monoclinic La8Zn7Mg8As [Cm] by ML-DFT (r2SCAN) => bulk modulus B_0 45 GPa